Machine-learning estimates, not calculations

| formula | functional | remark | work of separation [J/m²] |
|---|---|---|---|
| film of marcasite-type CuSe₂ (001) on cubic ZrIr₃ (100) | surrogate r²SCAN+rVV10 | - | 3.59 |
| R-3m RbTbS2(10-14) on Pm-3m SrZrO3(110) | surrogate r²SCAN+rVV10 | - | 0.89 |
| film of TiSi₂ (111) [Fddd] on fcc Cu (110) | surrogate r²SCAN+rVV10 | - | 2.87 |
| Tl (0001) on NaCl (001) | surrogate r²SCAN+rVV10 | this method failed a lab check: a work of adhesion's change between two substrates | 0.3 |
| I41/a SrZnF4(001) on Pm-3m KZnF3(100) | surrogate r²SCAN+rVV10 | - | 0.73 |
| NiAl(110) on B2O3(01−11) (trigonal boria structure) | surrogate r²SCAN+rVV10 | this method failed a lab check: a work of adhesion's change between two substrates | 0.54 |
| film of cubic ZrRh₃ (111) on fcc Au (111) | surrogate r²SCAN+rVV10 | - | 3.63 |
| film of fcc Rh (100) on tetragonal ZrO₂ (101) | surrogate r²SCAN+rVV10 | this method failed a lab check: work of separation | 1.59 |
| film of monoclinic Cu₂GeS₃ (010) on cubic Bi₂Sn₂O₇ (110) | surrogate r²SCAN+rVV10 | - | 0.77 |
| film of cubic GaP (110) on monoclinic MgV₂O₆ (001) | surrogate r²SCAN+rVV10 | - | 0.58 |
| film of α-Li₃N (101̄0) on trigonal Sm₂O₂S (011̄1) | surrogate r²SCAN+rVV10 | - | 0.91 |
| film of orthorhombic SrH₂ (100) on tetragonal CaMoO₄ (001) | surrogate r²SCAN+rVV10 | - | 0.93 |
| film of orthorhombic Ag₃Sn (100) on tetragonal YSi₂ (001) | surrogate r²SCAN+rVV10 | - | 1.59 |
| film of fluorite ThO₂ (110) on tetragonal AlInP₂ (001) [zincblende (100)] | surrogate r²SCAN+rVV10 | - | 1.24 |
| Cmcm TaB(001) on Immm Nb3B4(101) | surrogate r²SCAN+rVV10 | - | 4.68 |
| Pm-3m TbHg(100) on F-43m ScAuSn(110) | surrogate r²SCAN+rVV10 | this method failed a lab check: work of separation | 2.45 |
| Nb (110) on polar orthorhombic hafnia-structured ZrO₂ (110) | surrogate r²SCAN+rVV10 | this method failed a lab check: a work of adhesion's change between two substrates | 2.14 |
| P-4m2 AlInP2(100) [zincblende (110)] on I4/mmm Dy2O2Te(103) | surrogate r²SCAN+rVV10 | - | 1.01 |
| film of cubic TaN (100) on B2 ErMg (100) | surrogate r²SCAN+rVV10 | - | 2.52 |
| Im-3m Fe(110) on I-42m Cu2CdSiTe4(001) | surrogate r²SCAN+rVV10 | this method failed a lab check: work of separation | 1.83 |
| film of MAX-phase Ti₂GaN (0001) on hexagonal YGa₂ (101̄1) | surrogate r²SCAN+rVV10 | - | 3.36 |
| film of rhombohedral KDyS₂ (101̄4) on orthorhombic SiSe₂ (010) | surrogate r²SCAN+rVV10 | - | 0.27 |
| film of cubic Ca₃BiN (110) on perovskite KMgH₃ (110) | surrogate r²SCAN+rVV10 | - | 0.67 |
| Pm-3m ScPt3(111) on I4/mmm NbGa3(101) | surrogate r²SCAN+rVV10 | - | 3.64 |
| film of perovskite Ti₃AlC (100) on tetragonal TiSb₂ (110) | surrogate r²SCAN+rVV10 | - | 2.48 |
| film of fcc Pd (110) on tetragonal Mo₅Si₃ (110) | surrogate r²SCAN+rVV10 | - | 4.89 |
| film of rhombohedral RbErO₂ (101̄4) on orthorhombic YF₃ (101) | surrogate r²SCAN+rVV10 | - | 0.9 |
| film of fcc Pd (111) on CsCl-type ThTe (110) | surrogate r²SCAN+rVV10 | - | 3.71 |
| film of tetragonal NbP (101) on tetragonal ZnF₂ (110) | surrogate r²SCAN+rVV10 | this method failed a lab check: work of separation | 0.82 |
| film of tetragonal BaNb₇O₉ (001) on orthorhombic YF₃ (010) | surrogate r²SCAN+rVV10 | this method failed a lab check: work of separation | 0.79 |
| film of cubic LaSe (100) on bcc Ta (110) | surrogate r²SCAN+rVV10 | - | 2.01 |
| film of hexagonal MoN (101̄0) on cubic NiMnSb (110) | surrogate r²SCAN+rVV10 | - | 2.5 |